ML-r2SCAN meta-GGA predicts that Ni2Si on GaN(10-10) has a specific interfacial energy of 1.8 J/m^2.